Surrogate-model predictions for materials that may not exist

ML-r²SCAN with HSE06 band edges gives ZrCr2 on Cd2SeTe(001) (remark: this method failed a lab check) an electron barrier of 0.00 eV.
ML-r²SCAN+rVV10 gives rhombohedral BiNOF$_6$ in R3 a bulk modulus of 19.1 GPa.
ML-r²SCAN gives Y6Al2Sn in Immm a resistivity at 300 K of 178 μΩ cm.
ML-r²SCAN+rVV10 on a learned potential's paths predicts that vacancy-mediated lead self-diffusion in monoclinic Pb$_2$Ti$_3$O$_8$ in C2/m (ion charge: 2, path: the easiest) has a migration barrier of 1.00 eV.
ML-r²SCAN+D4 gives AuTi4S8 in F-43m a bulk modulus of 69 GPa.
ML-HSE06 gives Ba vacancy in BaIn2O4 in P21 (remark: further charges may be stable) a transition level above valence band (+1/0) of 0.74 eV.
ML-r²SCAN+rVV10 with HSE06 band edges predicts that Ti$_3$AlC$_2$(0001) (P6$_3$/mmc) on a TbN(100) (Fm$\bar{3}$m) substrate (remark: this method failed a lab check; 4f levels left out) has an electron barrier of -0.31 eV.
ML-HSE06, on the structure from r²SCAN gives K3Nb2VO9 in P21/m an electronic permittivity in HSE06 of 3.66.